Neural-network predictions (not calculations).

Task: estimate the ML-r2SCAN+rVV10 result for Rb2NaIn3Te6 (space group Fmmm).
Answer: estimated band gap 1.26 eV